Machine-learning estimates, not calculations

We ran ML-r2SCAN+rVV10 on the rhombohedral lithium cobalt oxide (10-14)/cubic magnesium selenide (100) interface and found that its W<sub>sep</sub> is 0.5 J/m2.
We ran ML-r2SCAN+rVV10 on P6/mmm CoSn(0001) on R-3m PtTe(0001) and found that its W<sub>sep</sub> is 1.5 J/m2.
We ran ML-r2SCAN+rVV10 on perovskite GdScO<sub>3</sub>(110) covered by tetragonal Sn(100) (remark: this method failed a lab check: work of separation) and found that its W<sub>sep</sub> is 0.6 J/m2.
We ran ML-r2SCAN+rVV10 on P63/mcm Zr5Ge3(0001) on P4/mmm CoPt(001) and found that its W<sub>sep</sub> is 4 J/m2.
When P6422 TaSi2(0001) on Fm-3m SrF2(110) is calculated with ML-r2SCAN+rVV10 (remark: this method failed a lab check: work of separation), the W<sub>sep</sub> is 1 J/m2.
When rhombohedral LaCuO<sub>3</sub>(01-12) covered by monoclinic Hf<sub>2</sub>Te(001) is calculated with ML-r2SCAN+rVV10, the W<sub>sep</sub> is 4.8 J/m2.
When cubic DyH<sub>2</sub>(111) covered by fcc Co(100) is calculated with ML-r2SCAN+rVV10, the W<sub>sep</sub> is 2.4 J/m2.
We ran ML-r2SCAN+rVV10 on rhombohedral Sb<sub>2</sub>Te<sub>2</sub>Se(0001) covered by orthorhombic Cu<sub>3</sub>Sn(021) (remark: this method failed a lab check: work of separation) and found that its W<sub>sep</sub> is 0.5 J/m2.
We ran ML-r2SCAN+rVV10 on W(110) on TaB(111) (CrB structure) (remark: this method has passed no lab check, and failed one on pairs that react) and found that its W<sub>sep</sub> is 5.3 J/m2.
We ran ML-r2SCAN+rVV10 on half-Heusler LiAlGe(110) covered by cubic GaSb(110) and found that its W<sub>sep</sub> is 1.6 J/m2.
We ran ML-r2SCAN+rVV10 on fcc Pd(110) covered by cubic SrHg(111) and found that its W<sub>sep</sub> is 2.9 J/m2.
When Pm-3m ScPt(111) on Fdd2 Y3Ge5(001) is calculated with ML-r2SCAN+rVV10, the W<sub>sep</sub> is 2.5 J/m2.
When Fm-3m Fe3Si(110) on Fm-3m Rh(100) is calculated with ML-r2SCAN+rVV10, the W<sub>sep</sub> is 5.2 J/m2.
We ran ML-r2SCAN+rVV10 on Fm-3m Ag(100) on Pbca ZnAs(010) (remark: this method failed a lab check: work of separation) and found that its W<sub>sep</sub> is 1.4 J/m2.
When the La(001)/LaPO<sub>4</sub>(001) interface is calculated with ML-r2SCAN+rVV10 (remark: this method failed a lab check: a work of adhesion's change between two substrates), the W<sub>sep</sub> is 1 J/m2.
We ran ML-r2SCAN+rVV10 on orthorhombic YGe<sub>3</sub>(001) covered by monoclinic Ni<sub>3</sub>Sn<sub>4</sub>(100) and found that its W<sub>sep</sub> is 2.4 J/m2.
When double perovskite Ca<sub>3</sub>WO<sub>6</sub>(10-1) covered by tetragonal Pt<sub>3</sub>Ge(112) is calculated with ML-r2SCAN+rVV10 (remark: this method failed a lab check: work of separation), the W<sub>sep</sub> is 1.5 J/m2.
We ran ML-r2SCAN+rVV10 on orthorhombic antiperovskite Sr<sub>3</sub>SiO(001) covered by cubic Nb<sub>3</sub>Ge(110) (remark: this method failed a lab check: work of separation) and found that its W<sub>sep</sub> is 2 J/m2.
We ran ML-r2SCAN+rVV10 on tetragonal PbTiO<sub>3</sub>(100) covered by hexagonal MnSb(10-10) (remark: this method failed a lab check: work of separation) and found that its W<sub>sep</sub> is 0.5 J/m2.
When R-3c NdAlO3(10-14) on F-43m CdSe(110) is calculated with ML-r2SCAN+rVV10, the W<sub>sep</sub> is 0.7 J/m2.
We ran ML-r2SCAN+rVV10 on tetragonal Zr<sub>5</sub>Te<sub>4</sub>(100) covered by rhombohedral Y<sub>2</sub>C(10-14) and found that its W<sub>sep</sub> is 1 J/m2.
We ran ML-r2SCAN+rVV10 on cubic NaCl(110) covered by rhombohedral AlF<sub>3</sub>(10-14) and found that its W<sub>sep</sub> is 0.7 J/m2.
When Pa-3 PdSb2(110) on R-3m RbLaSe2(10-14) is calculated with ML-r2SCAN+rVV10 (remark: this method failed a lab check: work of separation), the W<sub>sep</sub> is 0.7 J/m2.
When trigonal Sm<sub>2</sub>O<sub>2</sub>S(01-11) covered by hexagonal AlN(10-10) is calculated with ML-r2SCAN+rVV10, the W<sub>sep</sub> is 1.5 J/m2.